Compound	Symmetry	System	Functional	Constant-volume volumetric heat capacity ρc_v [MJ/(m³ K)]
Sc3Ga5O12	No. 230	at 300 K	ML-DFT-r2SCAN	2.93
Sb2O5	Pmmn	at 300 K	ML-DFT-r2SCAN	2.38